These calculated values have been blurred a little, so none is exact

At the approximate HSE06 level, a Lu(Hf)-S(O) pair in m-HfO2 (remark: Lu_Hf–S_O(+7) may not be converged; the host may rearrange around Lu_Hf–S_O(+5); Lu_Hf–S_O(+5) may not be converged; a level of Lu_Hf–S_O may be missing) shows a transition level (7+/5+) above Ev of 0.85 eV. At the approximate HSE06 level, Ca on Zr's site next to Ga on Zr's site in monoclinic ZrO2 [P21/c] (remark: the host may rearrange around Ca_Zr–Ga_Zr(-1)) shows a transition level (-/3-) above Ev of 2.19 eV.